Estimates for ideal, clean interfaces

estimated r2SCAN+rVV10 gives Pmc21 InGaN2(110) [wurtzite (10-10)] on Pmc21 AlInN2(110) [wurtzite (10-10)] an interfacial work of separation of 3.83 J m⁻².

estimated r2SCAN+rVV10 gives the Fm3̄m NaCl(110)/Fm3̄m LiBr(110) interface an interfacial work of separation of 0.8 J m⁻².